compound; symmetry; method; n(0)
monoclinic ZnGe(PO4)2; #12; ML-r2SCAN shifted to the HSE06 gap; 1.72